Approximate values: calculated results with some random noise added.

Evaluating the transition level ε(1+/2+) measured from the VBM for the Mg_{Si}–N_{O} pair in quartz (O2Si) (P3221) (remark: Mg_Si–N_O can rearrange into a lower defect) with approximate HSE06 gives about 2.23 eV.
The binding energy E_b for Si_{Ga}¹⁺ + Va_{N}³⁺ → (Si_{Ga}-Va_{N})⁴⁺ (> 0 is attractive) obtained with approximate HSE06 for the Si_{Ga}–Va_{N} pair in wurtzite GaN (P63mc) (remark: Si_Ga–v_N(+4) may not be converged) is about -1.36 eV.
Result for the N_{O}–Va_{Mg} pair in B1 MgO (remark: N_O–v_Mg can rearrange into a lower defect), approximate r²SCAN level, binding energy E_b for N_{O}¹⁺ + Va_{Mg}²⁻ → (N_{O}-Va_{Mg})¹⁻ (> 0 is attractive): 1.27 eV.
The approximate r²SCAN value of the solute energy difference (germanium interior minus silicon interior) for indium substituted for germanium or silicon at the interface of Ge grown on Si(001) (1.69×10¹⁴ per cm²) is -0.65 eV.
Result for the zinc selenide/Zn0.6875Cd0.3125S0.375Se0.625 interface, coherently strained to (001)-oriented ZnSe, approximate HSE06+SOC level, ΔE_v (first layer relative to the second layer): about 0.1 eV.
Note on migration of the Zn interstitial in hexagonal La2O3 (q=0): migration energy in the (0 0 1) plane with approximate HSE06 is 0.5 eV.
The value we adopt for the approximate HSE06 metastable transition level ε(0/1+) measured from the VBM of C on N's site next to a vacancy of N in beta-Si3N4 (P63/m) is about 0.8 eV.
The ΔE for solute transfer (bulk In0.5Ga0.5As → bulk In0.5Al0.5As) that approximate HSE06 assigns to Si replacing Al, Ga or In at the interface of In0.5Al0.5As grown on (001) In0.5Ga0.5As (1.44×10¹⁴ per cm²) is about 0.3 eV.
For a system consisting of Ga migration by the vacancy mechanism in SnO2 (P42/mnm, rutile, on Sn's site, paired with a vacancy of Sn, charge -5) (remark: r2SCAN's barrier changed by -0.32 eV from the smaller supercell to the larger, so it may not be converged in the cell's size; The guest and the vacancy have formal charges of one sign, so they may repel, and be kept together only by the definition), the approximate r²SCAN upper limit of the migration energy for three-dimensional diffusion is about 2.09 eV.
For migration of the Ta interstitial in polar orthorhombic HfO2 (q=+5), approximate r²SCAN gives the upper limit of the migration energy for three-dimensional diffusion as about 3.59 eV.
[approximate HSE06] The binding energy E_b for neutral defects (> 0 is attractive) for the C_{As}–Cu_{Ga} pair in zinc-blende AsGa (F-43m) (remark: C_As–Cu_Ga(0) may not be converged) is -0.04 eV.
When Bi substituting for P at the In0.5Al0.5P/In0.5Ga0.5P(001) heterointerface (1.55×10¹⁴ per cm²) is treated with approximate r²SCAN, the band offset shift (In0.5Al0.5P − In0.5Ga0.5P) is 0.00 eV.
At the approximate HSE06 level, the energy difference ΔE (substitutional site in the 2nd Ge atomic plane minus main interfacial site) for substitutional Bi on the Ge site at the GaAs/Ge(110) interface (1.46×10¹⁴ per cm²) is about 0.05 eV.
The approximate r²SCAN migration energy in the (0 0 1) plane for migration of the Br interstitial in ordered zinc-blende In0.5Ga0.5As (q=-1) is about 1.01 eV.
Question: For RhGa on SiGe(110) (remark: this method failed its lab check), what is the barrier height Φ_Bp in approximate r2SCAN with HSE06 band edges? Answer: -0.23 eV.
[approximate HSE06] The binding energy E_b for neutral defects (> 0 is attractive) for the N_{As}–Si_{As} pair in ZB AsGa is -0.08 eV.
As for substitutional Sb on Si site 2 of plane 2, with 4 Si nearest neighbors, in sample 10 of an amorphous Ti0.50Si0.50 contact to Si, the electron barrier height shift with approximate r2SCAN (VASP, relaxed) comes out at -0.4 eV.
